Estimated by a model fitted to DFT

Q: What does estimated HSE06 give for a single N interstitial paired with Nb substituting for Ga at nearest-neighbour distance in InGaZnO4 (P2/m) (an ordered alloy)?
A: The binding energy for Nb_Ga(+2) + N_i(0) → Nb_Ga–N_i(+2) is 0.24 eV.

Task: estimate the ML-predicted HSE06 result for a Br atom occupying a Te site paired with O on the Te site in zinc-blende CdTe.
Answer: binding energy (positive if they attract) (between neutral defects) 0.16 eV

Task: estimate the ML-predicted HSE06 result for a complex of substitutional Ca on the In sublattice and an extra, interstitial K atom in bixbyite In2O3 (Ia-3).
Answer: E_B (neutral) 2.58 eV

Task: estimate the estimated r2SCAN result for Y hopping via vacancies in TaN (P-6m2) (WC-type, on Ta's site, paired with a vacancy of Ta).
Answer: activation energy for migration 3.9 eV

Task: estimate the ML-estimated HSE06 result for substitutional Ge on the Zr site paired with the Br_O substitutional defect at nearest-neighbour distance in Hf0.5Zr0.5O2 in hafnia's polar orthorhombic form, with Hf and Zr in alternate (001) planes.
Answer: pair binding energy at total charge +3 1.04 eV

Q: What does surrogate HSE06 give for Sr on the Si sublattice directly beside the Ga_Si substitutional defect in 3C-SiC (F-43m) (remark: shallow levels aren't counted)?
A: The ε(-2/-3) above the valence band maximum is 2.04 eV.

Q: What does ML-predicted HSE06 give for Fe on Al's site next to La on Al's site in alpha-Al2O3 (R-3c) (remark: shallow levels aren't counted)?
A: The thermodynamic charge transition level (+1/0) from the valence band is 1.38 eV.

Q: What does ML-predicted r2SCAN give for interstitial phosphorus diffusion in GaSb (F-43m) (zinc-blende, charge +1)?
A: The migration enthalpy is 0.54 eV.

Task: estimate the estimated HSE06 result for a nitrogen atom occupying an oxygen site beside manganese at a gallium site in monoclinic Ga2O3.
Answer: association energy for Mn_Ga(+1) + N_O(+4) → Mn_Ga–N_O(+5) -1 eV

Task: estimate the surrogate r2SCAN result for interstitial Al atoms [+3] in InP (zinc-blende).
Answer: hopping barrier for long-range diffusion 1.42 eV

Task: estimate the ML-predicted HSE06 result for the nearest-neighbour configuration of substitutional Ge on the Sn site and Al substituting for Sn in litharge-type SnO (remark: shallow levels aren't counted).
Answer: distance of the +1/0 level below the conduction band 0.32 eV

Task: estimate the ML-predicted HSE06 result for a vanadium interstitial adjacent to a fluorine interstitial in diamond cubic silicon.
Answer: binding energy (positive if they attract) (Fermi level at mid-gap) 0.94 eV

Q: What does ML-predicted HSE06 give for a single Br atom replacing O next to the Sc-on-Hf substitution in monoclinic HfO2 (remark: shallow levels aren't counted)?
A: The location of ε(+2/0) above the valence band edge is 1.13 eV.

Task: estimate the ML-HSE06 result for mobile interstitial Mo [+4] in SrTiO3 (tetragonal).
Answer: migration barrier 2.33 eV

Task: estimate the ML-HSE06 result for the 1NN complex of the V_N defect with the S-on-N substitution in β-Si3N4.
Answer: fixed-charge binding energy for S_N(-1) + v_N(-1) → S_N–v_N(-2) 1.87 eV

Q: What does ML-estimated HSE06 give for substitutional As on the Se sublattice diffusing with a Se vacancy [-1] in ZnSe (F-43m) (zinc-blende)?
A: The kinetic barrier to long-range diffusion is 2.41 eV.

Task: estimate the surrogate HSE06 result for a Re_Ga substitution paired with a V_As vacancy in ZB GaAs.
Answer: neutral complex dissociation energy 1.27 eV

Task: estimate the surrogate HSE06 result for I on O's site next to Y on Ce's site in fluorite CeO2.
Answer: binding energy associated with I_O(-1) + Y_Ce(-1) → I_O–Y_Ce(-2) 0.65 eV

Q: What does ML-predicted r2SCAN give for vacancy-assisted Cl on N sites (with V_N) with charge -1 in Si2N2O (Cmc21) (orthorhombic)?
A: The migration barrier is 4.69 eV.

Q: What does ML-estimated HSE06 give for Ca on La's site next to Mo on La's site in rhombohedral LaAlO3?
A: The complex binding energy, Ca_La(-1) + Mo_La(+1) → Ca_La–Mo_La(0) is 0.2 eV.

Q: What does ML-predicted HSE06 give for the S_Te-Mn_i pair in cubic ZnTe (remark: shallow levels aren't counted)?
A: The transition level above valence band (+2/+1) is 0.21 eV.

Q: What does ML-HSE06 give for interstitial beryllium beside an extra, interstitial beryllium atom in wurtzite GaN?
A: The charge-conserving binding energy for Be_i(+2) + Be_i(+2) + 3 e⁻ → Be_i–Be_i(+1) is -0.05 eV.

Task: estimate the estimated HSE06 result for F on O's site next to interstitial Cu in α-quartz SiO2.
Answer: pair binding energy at total charge +2 -1.06 eV

Q: What does ML-r2SCAN give for vacancy-mediated P diffusion in AlN (P63mc) (wurtzite, on N's site, paired with a vacancy of N, charge -1)?
A: The long-range migration barrier is 4.89 eV.